These calculated values have been blurred a little, so none is exact.

The approximate HSE06 result for the energy of segregation to the interface from within Al₀.₂₅Ga₀.₇₅N of As incorporated on the N sublattice at the Al₀.₂₅Ga₀.₇₅N-on-GaN(0001) interface (2.85×10¹⁴ cm⁻²) is -0.26 eV.
The approximate r2SCAN functional places the dopant segregation energy (interface minus Ge bulk) for substitutional C on Ge or Si sites at the Ge/Si(111) interface (0.65×10¹⁴ cm⁻²) at about -0.27 eV.
Approximate HSE06 puts the energy of segregation to the interface from within Al₀.₂₅Ga₀.₇₅As for Se in place of As at the interface of Al0.25Ga0.75As on GaAs(001) (1.56×10¹⁴ per cm²) at about 0.0 eV.
Within the approximate r2SCAN approximation, the energy of segregation to the interface from within Si₀.₇₅Ge₀.₂₅ for S in place of Ge or Si at the interface of Si on Si0.75Ge0.25(001) (0.83×10¹⁴ per cm²) (remark: the alloy is an ordered stand-in) takes the value about -0.01 eV.
Turning to B_Ge at the GaAs/Ge(110) heterointerface (1.46×10¹⁴ cm⁻²), the approximate HSE06 dopant segregation energy (interface minus Ge bulk) amounts to 0.0 eV.
The dopant segregation energy (interface minus Ge bulk) obtained with approximate r2SCAN for S in place of Ge at the interface of GaAs on Ge(001) (1.55×10¹⁴ per cm²) is -0.5 eV.
The energy of segregation to the interface from within GaAs obtained with approximate r2SCAN for Na_i at the GaAs/Ge(001) heterointerface (1.55×10¹⁴ cm⁻²) is about -0.22 eV.
Approximate HSE06 dopant segregation energy (interface minus Ge bulk) for Be_Ge at the GaAs/Ge(001) heterointerface (1.55×10¹⁴ cm⁻²): about -0.59 eV.
For Li_i at the GaAs/Ge(110) heterointerface (1.46×10¹⁴ cm⁻²), approximate r2SCAN gives the dopant segregation energy (interface minus Ge bulk) as -0.05 eV.
Q: What is the approximate r2SCAN energy of segregation to the interface from within Si₀.₅Ge₀.₅ for Pb replacing Ge or Si at the interface between Si₀.₅Ge₀.₅ and the Si(111) substrate (0.65×10¹⁴ cm⁻²) (remark: the alloy is an ordered stand-in)? A: -0.14 eV.
In this work, the energy of segregation to the interface from within Al₀.₂₅Ga₀.₇₅As for Sc in place of Al or Ga at the interface of Al0.25Ga0.75As on GaAs(001) (1.56×10¹⁴ per cm²) at the approximate HSE06 level is about 0.05 eV.
When the Si/Si₀.₇₅Ge₀.₂₅(001) heterostructure with S replacing an interfacial Ge or Si atom (1.66×10¹⁴ cm⁻²) (remark: the alloy is an ordered stand-in) is treated with approximate HSE06, the energy of segregation to the interface from within Si₀.₇₅Ge₀.₂₅ is 0.03 eV.
Turning to Tl replacing Ge or Si at the interface between Si₀.₇₅Ge₀.₂₅ and the Si(001) substrate (1.69×10¹⁴ cm⁻²) (remark: the alloy is an ordered stand-in), the approximate HSE06 dopant segregation energy (interface minus Si bulk) amounts to -0.20 eV.
Note on B in place of Al or Ga at the interface of AlAs on GaAs(001) (1.56×10¹⁴ per cm²): energy of segregation to the interface from within AlAs with approximate r2SCAN is about -0.17 eV.
